Q: What does ML-r2SCAN+rVV10 give for two-layer Zr2Te (remark: this method failed a lab check)?
A: The work of separation is 0.481 J m⁻².

Task: estimate the ML-r2SCAN+rVV10 result for bilayer InSeI (remark: this method failed a lab check).
Answer: work of separation 0.205 J m⁻²

Task: estimate the ML-r2SCAN+rVV10 result for two-layer NbReTe4 (remark: this method failed a lab check).
Answer: work of separation 0.347 J m⁻²

Q: What does ML-r2SCAN+rVV10 give for bilayer ScTe2 (remark: this method failed a lab check)?
A: The work of separation is 0.349 J m⁻².

Task: estimate the ML-r2SCAN+rVV10 result for two-layer CdBi2S4 (remark: this method failed a lab check).
Answer: work of separation 0.409 J m⁻²

Q: What does ML-r2SCAN+rVV10 give for two-layer SbPd2Se3 (remark: this method failed a lab check)?
A: The work of separation is 0.556 J m⁻².

Task: estimate the ML-r2SCAN+rVV10 result for two-layer TlCl3 (remark: this method failed a lab check).
Answer: work of separation 0.220 J m⁻²

Task: estimate the ML-r2SCAN+rVV10 result for two-layer Pb3As2Te6 (remark: this method failed a lab check).
Answer: work of separation 0.349 J m⁻²

Task: estimate the ML-r2SCAN+rVV10 result for two-layer HgCdPBr (remark: this method failed a lab check).
Answer: work of separation 0.361 J m⁻²

Task: estimate the ML-r2SCAN+rVV10 result for bilayer VPtTe4 (remark: this method failed a lab check).
Answer: work of separation 0.394 J m⁻²

Task: estimate the ML-r2SCAN+rVV10 result for two-layer TiSe5 (remark: this method failed a lab check).
Answer: work of separation 0.288 J m⁻²

Q: What does ML-r2SCAN+rVV10 give for two-layer La2Te5 (remark: this method failed a lab check)?
A: The work of separation is 0.365 J m⁻².